Surrogate-model predictions

Task: estimate the surrogate r2SCAN+rVV10 result for a TaP(103) [I4_1md]/Nb5B6(010) [Cmmm] junction.
Answer: separation work 4.54 J m-2

Q: What does surrogate r2SCAN+rVV10 give for P63/mmc Tm(10-10) on Imma BaAg2(011)?
A: The separation work is 1.51 J m-2.

Q: What does surrogate r2SCAN+rVV10 give for a RuO2(110) [P4_2/mnm]/Li3P(10-10) [P6_3/mmc] junction (remark: this method failed a lab check: work of separation)?
A: The separation work is 1.73 J m-2.

Task: estimate the surrogate r2SCAN+rVV10 result for P63/mmc Er(10-10) on Fd-3m LiGa(100).
Answer: separation work 2.15 J m-2

Task: estimate the surrogate r2SCAN+rVV10 result for an YZn(110) [Pm-3m]/AgSbF6(110) [Ia-3] junction (remark: this method failed a lab check: work of separation).
Answer: separation work 4.62 J m-2

Task: estimate the surrogate r2SCAN+rVV10 result for a Ru(0001) [P6_3/mmc]/Ti2AlC(0001) [P6_3/mmc] junction.
Answer: separation work 5.58 J m-2

Q: What does surrogate r2SCAN+rVV10 give for a SrNbO3(010) [Pnma]/ZnGa2Se4(001) [I-4] junction (remark: this method failed a lab check: work of separation)?
A: The separation work is 1.8 J m-2.

Task: estimate the surrogate r2SCAN+rVV10 result for a TaN(10-10) [P-6m2]/Zr(0001) [P6_3/mmc] junction.
Answer: separation work 3.93 J m-2